# Values estimated by a neural network for materials that may not exist (not simulated directly)

Calculations on ScNi$_2$In (Pmma, no. 51) with ML-r2SCAN meta-GGA yield a plasma frequency ω$_p$ of 4.04 eV.

With ML-r2SCAN meta-GGA, we obtain for Cu$_2$Rh$_2$Al$_7$ (C2/m, no. 12) a plasma frequency ω$_p$ of 4.40 eV.

With ML-r2SCAN meta-GGA, we obtain for ScAu5Zn4 (P4/mmm) a plasma frequency ω$_p$ of 6.94 eV.

With ML-r2SCAN meta-GGA, we obtain for Pb$_9$Sb$_3$N$_2$ (P-3m1, no. 164) a plasma frequency ω$_p$ of 2.68 eV.

Calculations on SmCo3Si2 (P6/mmm) with ML-r2SCAN meta-GGA yield a plasma frequency ω$_p$ of 4.17 eV.

Calculations on La$_2$InNi$_{10}$P$_7$ (Cm, no. 8) with ML-r2SCAN meta-GGA yield a plasma frequency ω$_p$ of 2.45 eV.

With ML-r2SCAN meta-GGA, we obtain for O$_2$Pd$_3$Zn$_2$ (C2/m, no. 12) a plasma frequency ω$_p$ of 3.17 eV.

Calculations on ZrMn$_4$Nb (R-3m, no. 166) with ML-r2SCAN meta-GGA yield a plasma frequency ω$_p$ of 1.90 eV.

With ML-r2SCAN meta-GGA, we obtain for La$_2$Pd$_3$Zn$_4$In (P-4m2, no. 115) a plasma frequency ω$_p$ of 4.30 eV.

Calculations on ScPd$_9$Rh$_2$ (P4/mmm, no. 123) with ML-r2SCAN meta-GGA yield a plasma frequency ω$_p$ of 3.99 eV.

With ML-r2SCAN meta-GGA, we obtain for SrTiPd$_2$ (P4/mmm, no. 123) a plasma frequency ω$_p$ of 3.83 eV.

Calculations on Mg2MnGaTe4 (I-42m) with ML-r2SCAN+rVV10 yield a plasma frequency ω$_p$ of 1.70 eV.

With ML-r2SCAN meta-GGA, we obtain for Sr$_3$GaSn$_3$ (C2/m, no. 12) a plasma frequency ω$_p$ of 1.59 eV.

Calculations on EuAu$_2$(SO$_4$)$_4$ (C2/m, no. 12) with ML-r2SCAN meta-GGA yield a plasma frequency ω$_p$ of 0.53 eV.

With ML-r2SCAN+rVV10, we obtain for CoPd$_7$S$_2$ (P1, no. 1) a plasma frequency ω$_p$ of 2.32 eV.

With ML-r2SCAN meta-GGA, we obtain for ZnRh8GeSi2 (Pm, monoclinic) a plasma frequency ω$_p$ of 2.98 eV.